- MgAgSn in P-62m, no. 189, interchange of one Ag atom and one Sn atom, charge: 0: ML-r²SCAN energy to exchange two nearby atoms 0.4 eV
- Mg3Mn16Pd9Ru4 in R-3m, no. 166: ML-r²SCAN shear modulus 61 GPa
- Cs3K4AsN4 in P2_1/m, no. 11: ML-r²SCAN shear modulus 7 GPa
- MgZn7O8 in P3m1: ML-HSE06 estimated band gap 2.8 eV